Within ML-hybrid DFT (HSE06), the (100) surface of orthorhombic PbHgRb2 [Cmcm, no. 63] (from the bulk band edges) is found to have a valence band maximum below the vacuum level of 1.97 eV.
Within ML-hybrid DFT (HSE06), orthorhombic InSi3N5 [Pna21, no. 33] is found to have an estimated energy band gap of 3.92 eV.